Estimates for ideal, clean interfaces

{"formula": "Cu₆Sn₅(100)/LaMg(100)", "xc": "ML-predicted r2SCAN+rVV10", "work of separation [J/m²]": 2.28}
{"formula": "TaAs(101)/Nb(111)", "xc": "ML-predicted r2SCAN+rVV10", "work of separation [J/m²]": 3.69}
{"formula": "CuTe(001)/PtCoO₂(11-20)", "xc": "ML-predicted r2SCAN+rVV10", "work of separation [J/m²]": 0.89}
{"formula": "HoRh(110)/BaBiO₃(10-1)", "xc": "ML-predicted r2SCAN+rVV10", "remark": "this method failed a lab check: work of separation", "work of separation [J/m²]": 3.62}
{"formula": "LaCu₂(0001)/bcc W(110)", "xc": "ML-predicted r2SCAN+rVV10", "work of separation [J/m²]": 3.94}
{"formula": "Sb(0001)/ThTe(110)", "xc": "ML-predicted r2SCAN+rVV10", "work of separation [J/m²]": 1.02}
{"formula": "Na(100)/Sr₂GeSe₄(100)", "xc": "ML-predicted r2SCAN+rVV10", "remark": "this method failed a lab check: work of separation", "work of separation [J/m²]": 0.9}
{"formula": "I4/mcm W2B(101) on Fm-3m KCl(100)", "xc": "ML-predicted r2SCAN+rVV10", "remark": "this method failed a lab check: work of separation", "work of separation [J/m²]": 0.54}
{"formula": "VTc(100)/Ru₂Si(001)", "xc": "ML-predicted r2SCAN+rVV10", "work of separation [J/m²]": 5.19}
{"formula": "LiTl(100)/Nb(111)", "xc": "ML-predicted r2SCAN+rVV10", "work of separation [J/m²]": 2.31}
{"formula": "ScPt(111)/ZrTe₂(0001)", "xc": "ML-predicted r2SCAN+rVV10", "work of separation [J/m²]": 1.33}
{"formula": "ZrH₂(112)/LiCoO₂(0001)", "xc": "ML-predicted r2SCAN+rVV10", "remark": "this method failed a lab check: work of separation", "work of separation [J/m²]": 2.28}